ML-r²SCAN+rVV10 predicts that BiNOF6 (space group R3) (remark: without LO-TO splitting) has a highest zone-center phonon frequency of 1759 cm⁻¹. ML-DFT-r2SCAN predicts that GdO(NO3) (space group Cmme) (remark: without LO-TO splitting) has a highest zone-center phonon frequency of 1650 cm⁻¹. ML-DFT-r2SCAN predicts that monoclinic Cr2AlBi3O12 (space group #15) (remark: without LO-TO splitting) has a highest zone-center phonon frequency of 970 cm⁻¹. ML-DFT-r2SCAN gives orthorhombic PtNaKO2 (space group #59) (remark: without LO-TO splitting) a highest zone-center phonon frequency of 608 cm⁻¹.